formula, symmetry, method, ΔHf [eV atom⁻¹]
Sr₁₆Ti₆INbO₃₂, #2, ML-r2SCANh, -3.16